Machine-learning estimates (not calculations)

Task: estimate the ML-r2SCAN + spin-orbit coupling result for BiGaO3 (Pmc2_1, No. 26).
Answer: k-linear spin-splitting coefficient of the valence band 0.2848 eV Å

Q: What does ML-r2SCAN + spin-orbit coupling give for C14H22B4N4 (P-1, No. 2)?
A: The k-linear spin-splitting coefficient of the valence band is 0.0000 eV Å.

Q: What does ML-r2SCAN + spin-orbit coupling give for CaCu2SiSe4 (I222, No. 23)?
A: The k-linear spin-splitting coefficient of the valence band is 0.0949 eV Å.

Q: What does ML-r2SCAN + spin-orbit coupling give for Rb2LiSbCl6 (Fm-3m)?
A: The k-linear spin-splitting coefficient of the valence band is 0.0000 eV Å.